| compound | symmetry | method | B<sub>0</sub> [GPa] |
|---|---|---|---|
| Cu<sub>6</sub>ZnO<sub>8</sub> | Fm-3m | ML-DFT-r2SCAN | 145 |
| Ti<sub>2</sub>V<sub>2</sub>Co | I4/mmm | ML-DFT-r2SCAN | 143 |
| Cu3TaTeSe2S | Cm | ML-r2SCAN+rVV10 | 43.6 |
| K<sub>3</sub>O<sub>7</sub> | P2<sub>1</sub>/c | ML-r2SCAN+D4 | 20.7 |
| Na(H<sub>2</sub>TeO<sub>3</sub>)(HTeO<sub>3</sub>) | P-1 | ML-DFT-r2SCAN | 26.4 |
| PF<sub>5</sub> | P6<sub>3</sub>/mmc | ML-DFT-r2SCAN | 10.8 |
| Mn<sub>3</sub>InGaAs<sub>4</sub> | R3m | ML-r2SCAN+rVV10 | 60 |
| V<sub>4</sub>CAs<sub>2</sub>N | P-3m1 | ML-DFT-r2SCAN | 198 |
| La<sub>7</sub>ZrSi<sub>2</sub>B<sub>14</sub>Ru<sub>8</sub>Rh<sub>8</sub> | F222 | ML-DFT-r2SCAN | 182 |
| Ca6ZnAl2 | Immm | ML-DFT-r2SCAN | 27.0 |
| K<sub>3</sub>Ga<sub>3</sub>As<sub>4</sub> | Pnna | ML-DFT-r2SCAN | 31.3 |
| Zr<sub>4</sub>Ti<sub>3</sub>Al<sub>2</sub>Zn<sub>13</sub> | R-3m | ML-DFT-r2SCAN | 117 |
| Ba<sub>3</sub>Pd<sub>4</sub>Sb<sub>4</sub> | Fm-3m | ML-r2SCAN+rVV10 | 67 |
| Sc<sub>13</sub>In<sub>3</sub>Sn<sub>2</sub>RuRh | P-3m1 | ML-DFT-r2SCAN | 77 |
| Ti<sub>5</sub>AgW<sub>2</sub>S<sub>8</sub> | P1 | ML-DFT-r2SCAN | 108 |
| Ca<sub>5</sub>CoNi<sub>4</sub>AsRu | P-62m | ML-DFT-r2SCAN | 69 |
| AlCrGeO<sub>6</sub> | Cmmm | ML-r2SCAN+U | 249 |
| Fe<sub>42</sub>Ge<sub>3</sub>C<sub>10</sub> | P4/nmm | ML-DFT-r2SCAN | 189 |
| RbCr<sub>3</sub>O<sub>8</sub> | P-3 | ML-DFT-r2SCAN | 26.7 |
| Co<sub>47</sub>Ga<sub>16</sub>Bi | Fmm2 | ML-DFT-r2SCAN | 178 |
| Y<sub>4</sub>ScZn<sub>5</sub> | P4/mmm | ML-DFT-PBEsol | 70 |
| Ba<sub>16</sub>Na<sub>8</sub>CaIn<sub>2</sub> | R3m | ML-DFT-r2SCAN | 9.4 |
| Mg<sub>2</sub>Ti<sub>4</sub>VTeS<sub>8</sub> | Pm | ML-DFT-r2SCAN | 75 |
| Sr<sub>4</sub>IBr<sub>2</sub>ClF<sub>4</sub> | R3m | ML-r2SCAN+rVV10 | 34.9 |